ML-r²SCAN+rVV10 gives amorphous Ga23Zn6Se71 (remark: a learned potential made the glass) a formation energy of -0.4 eV/atom.